Recall that the ML-estimated band gap of Ag₁.₉₅Cu₀.₀₅MnTeS₆ is 1.93 electron volts.
CuAsS₅H₃'s ML-estimated enthalpy of formation from the elements is -0.06 eV/atom.
Zn₀.₉S₀.₅₅Ga₀.₄₅P₀.₁ — ML-estimated band gap energy: 2.1 eV
The ML-estimated unit-cell parameter c of Hf0.04Ti1.96AlC0.44N0.44 (P63/mmc) is generally given as 15.23 Å.
We take the ML-estimated mean atomic volume of CuW₂Si₂ to be 13.72 Å³.
The ML-estimated ionization potential I_p of Se₀.₄Al₀.₆ is roughly 4.6 electron-volts.
<!-- Gd0.4Sc0.6N ML-estimated band gap: 0.90 eV -->
yeah K₂SnAs₂ has an ML-estimated mean atomic volume of 32.9 Å³